Output of a DFT surrogate.

RbHf3C2S2 (space group P3m1), neutral Rb vacancy, Rb-rich
functional: ML-DFT-r2SCAN
E_f (unrelaxed): 1.41 eV

Mn2VSr4O6S2 (space group No. 115), neutral S vacancy, S-rich conditions
functional: ML-DFT-r2SCAN
E_f (unrelaxed): 4.69 eV

ReLu2O5 (space group No. 85), neutral Re vacancy, Re-rich conditions
functional: ML-DFT-r2SCAN
E_f (unrelaxed): 9.2 eV

Pr8Si32Pd7Rh (space group No. 189), neutral Pd vacancy, Pd-rich conditions
functional: ML-DFT-r2SCAN
E_f (unrelaxed): 2.60 eV